Surrogate-model predictions

beta-Si3N4 in P63/m, Ca_Si substitution paired with titanium replacing a silicon atom | ML-estimated HSE06 | binding energy of the pair in charge state -3 -1.03 eV
β-Ga2O3, first-neighbour pair formed by Si occupying one Ga site and the N interstitial | ML-estimated HSE06 | binding energy (positive if they attract) (Fermi level at the conduction band's bottom) 0.71 eV
bixbyite In2O3, nearest-neighbor pair of an extra, interstitial hydrogen atom and manganese substituting for indium | surrogate HSE06 (remark: shallow levels aren't counted) | +3/+2 level, VBM-referenced 0.17 eV
θ-Al2O3, Sb on Al's site next to interstitial Cu | estimated HSE06 | association energy for Sb_Al(+2) + Cu_i(+2) → Sb_Al–Cu_i(+4) -1.76 eV
Y2O3, mobile interstitial B in the +1 charge state, bixbyite | ML-estimated HSE06 | migration enthalpy 1.57 eV
zinc-blende BAs, As substituting for B paired with Zn replacing a B atom | surrogate HSE06 | binding energy (positive if they attract) (between neutral defects) 1.77 eV
monoclinic ZrO2 in P21/c, nearest-neighbor pair of magnesium in place of one zirconium atom and silver at a zirconium site | ML-HSE06 | complex binding energy, Ag_Zr(-1) + Mg_Zr(0) → Ag_Zr–Mg_Zr(-1) 1.04 eV
Hf0.5Zr0.5O2 in hafnia's polar orthorhombic form, with Hf and Zr in alternate (001) planes, nearest-neighbour configuration of substitutional Ag on the Hf site and Be occupying one Zr site | ML-estimated HSE06 (remark: shallow levels aren't counted) | thermodynamic -1/-2 level above the valence band 1.54 eV
TiO2 in P42/mnm, +1 state of O-site Cl with an adjacent O vacancy, rutile | estimated r2SCAN | rate-limiting migration barrier 2.56 eV
zinc-blende InP in F-43m, Ga on P's site next to Mg on In's site | ML-estimated HSE06 | reaction energy gain for Ga_P(+4) + Mg_In(-1) → Ga_P–Mg_In(+3) 1.7 eV
cuprite Cu2O, vacancy of O next to interstitial Mn | ML-predicted HSE06 | equilibrium binding energy at mid-gap 0.63 eV
ZrSiO4 in I41/amd, 1NN complex of a single Zr vacancy with one K atom in place of a host Si atom | surrogate HSE06 (remark: shallow levels aren't counted) | location of ε(-3/-5) above the valence band edge 3.07 eV
quartz-type GeO2, 0 state of the Fe interstitial | estimated r2SCAN | activation energy for migration 0.42 eV
wurtzite ZnO, complex of substitutional Ag on the Zn site and one Br atom in place of a host O atom at nearest-neighbour separation | ML-HSE06 | pair binding energy for a Fermi level at the valence band's top 0.14 eV
Si in Fd-3m, Ta_Si bound to a nearest-neighbour Si vacancy in the -1 charge state, diamond-cubic | ML-r2SCAN | migration enthalpy 2.13 eV
2H-MoS2, 1NN complex of Nb substituting for Mo with Zr at a site normally held by Mo | ML-predicted HSE06 | binding energy (positive if they attract) (Nb_Mo(-1) + Zr_Mo(-2) + 2 h⁺ → Nb_Mo–Zr_Mo(-1)) -0.19 eV
cubic BN, vacancy of B next to interstitial Ni | ML-HSE06 | complex binding energy for total charge +1 3.98 eV
4H-SiC, Ba replacing a C atom next to Cl in place of one Si atom | surrogate HSE06 | pair binding energy at total charge +3 2.31 eV
wurtzite AlN, nearest-neighbor pair of a vacant nitrogen site and tantalum on the aluminum site | ML-estimated HSE06 (remark: shallow levels aren't counted) | transition level above valence band (0/-1) 4.29 eV
hexagonal La2O3 in P-3m1, 1NN complex of the C_O substitutional defect with a single O interstitial | ML-estimated HSE06 | binding energy for all-neutral constituents 3.71 eV
zinc-blende ZnS, Zn on S's site next to a vacancy of S | estimated HSE06 | binding energy with the Fermi level at the conduction band's bottom 0.31 eV
monoclinic HfO2, Fe substituting for Hf and the Hf monovacancy side by side | ML-predicted HSE06 | binding energy associated with Fe_Hf(-1) + v_Hf(-2) → Fe_Hf–v_Hf(-3) 0.14 eV
zinc-blende GaAs in F-43m, Ba_Ga substitution next to Sc substituting for Ga | ML-predicted HSE06 | fixed-charge binding energy (q = 0) 0.09 eV
fluorite CaF2, single H interstitial directly beside one N atom in place of a host F atom | estimated HSE06 (remark: shallow levels aren't counted) | transition level for +3/+2 relative to the VBM 1.4 eV
zinc-blende AlAs in F-43m, one Na atom in place of a host Al atom as a nearest neighbour of the Co_i defect | ML-HSE06 | binding energy (positive if they attract) (between neutral defects) 2.3 eV
cubic diamond (C), extra Cr atom between lattice sites as a nearest neighbour of Si on the C sublattice | ML-estimated HSE06 | equilibrium binding energy at the valence band's top 0.48 eV
LaAlO3, interstitially diffusing As with charge -1, rhombohedral | ML-HSE06 | hopping barrier for long-range diffusion 0.96 eV
zinc-blende GaP, single O atom replacing P directly beside the Ga interstitial | ML-predicted HSE06 (remark: shallow levels aren't counted) | +2/0 thermodynamic level (from VBM) 1.12 eV
rock-salt MgO, Be_Mg-Lu_Mg complex | surrogate HSE06 (remark: shallow levels aren't counted) | thermodynamic -1/-2 level above the valence band 6.52 eV
wurtzite GaN, Ag on Ga's site next to Mn on Ga's site | surrogate HSE06 | association energy for Ag_Ga(0) + Mn_Ga(+2) → Ag_Ga–Mn_Ga(+2) 0.51 eV